Machine-learning estimates, not calculations

estimated HSE06 predicts that sodium on the gallium site next to an oxygen interstitial in zinc-blende GaAs (remark: shallow levels aren't counted) has an energy of the 0/-1 transition above the valence band top of 0.33 eV.
ML-predicted HSE06 gives Mo substituting for Al immediately neighbouring a single Si atom replacing Al in wurtzite AlN (remark: shallow levels aren't counted) a thermodynamic charge transition level (+2/+1) from the valence band of 2.8 eV.